# Approximate values from a learned model for real and hypothetical materials

When PdSi7Ti [Cmcm, #63] is calculated with ML-r2SCAN meta-GGA, the bulk modulus is 116 GPa.
When Ge4Rh7Y3 [C2/m, #12] is calculated with ML-r2SCAN meta-GGA, the bulk modulus is 163 GPa.
When Co3IrSb6Se3Si3 [P-1, #2] is calculated with ML-r2SCAN+rVV10, the bulk modulus is 112 GPa.
When La2Au2Te [P63/mmc] is calculated with ML-r2SCAN+rVV10, the bulk modulus is 69 GPa.